Estimates for ideal, clean interfaces

At the ML-r2SCAN+rVV10 level, a CoAl (110)/AuZn (110) junction shows an interface separation energy of 3 J/m2.
According to ML-r2SCAN+rVV10, a TbMg (100)/AuZn (100) junction has an interface separation energy of 3.2 J/m2.